Estimated by a model fitted to DFT

hexagonal GaN, Mo on the Ga site neighboring a Li interstitial defect by estimated HSE06 hybrid DFT → binding energy (positive if they attract) (Mo_Ga(+1) + Li_i(+1) → Mo_Ga–Li_i(+2)) -0.29 eV
fluorite CaF₂, Si on the F site neighboring a Ni interstitial defect by surrogate HSE06 hybrid DFT → binding energy (positive if they attract) (Si_F(+5) + Ni_i(+2) → Si_F–Ni_i(+7)) -2.33 eV
corundum (Al₂O₃), B on the Al site neighboring the Al vacancy by estimated HSE06 hybrid DFT → binding energy (positive if they attract) (B_Al(0) + v_Al(+1) → B_Al–v_Al(+1)) 1.01 eV
ZnGaInO₄ (space group P2/m), K on the Zn site neighboring Sr on the Ga site, ordered alloy by ML-predicted HSE06 hybrid DFT → binding energy (positive if they attract) (K_Zn(-1) + Sr_Ga(0) → K_Zn–Sr_Ga(-1)) 0.38 eV
α-quartz SiO2 (space group P3221), Br on O's site next to a vacancy of O by ML-HSE06 hybrid DFT → binding energy (positive if they attract) (Br_O(-1) + v_O(0) → Br_O–v_O(-1)) 0.97 eV
HfZrO4 (space group Pc), B on Zr's site next to Si on Zr's site, an ordered alloy by estimated HSE06 hybrid DFT → binding energy (positive if they attract) (B_Zr(0) + Si_Zr(0) → B_Zr–Si_Zr(0)) 0.89 eV
zinc-blende CdTe, B on the Cd site neighboring P on the Te site by ML-HSE06 hybrid DFT → binding energy (positive if they attract) (B_Cd(+1) + P_Te(-1) → B_Cd–P_Te(0)) 0.38 eV
ceria (CeO₂) (space group Fm3̄m), Mo on the Ce site neighboring the O vacancy by estimated HSE06 hybrid DFT → binding energy (positive if they attract) (between neutral defects) 0.61 eV
monoclinic ZrO₂ (space group P2₁/c), Cr interstitial defect neighboring a Mn interstitial defect by ML-predicted HSE06 hybrid DFT → binding energy (positive if they attract) (Cr_i(-1) + Mn_i(-1) → Cr_i–Mn_i(-2)) 0.38 eV
CuAu-type GaInAs₂, Y on the In site neighboring a K interstitial defect, ordered alloy by estimated HSE06 hybrid DFT → binding energy (positive if they attract) (Fermi level at the conduction band's bottom) 0.06 eV
zinc-blende InP, As on the P site neighboring Fe on the In site by surrogate HSE06 hybrid DFT → binding energy (positive if they attract) (Fermi level at the conduction band's bottom) 0.17 eV
m-HfO₂, Y on the Hf site neighboring a Cr interstitial defect by estimated HSE06 hybrid DFT → binding energy (positive if they attract) (between neutral defects) 3.76 eV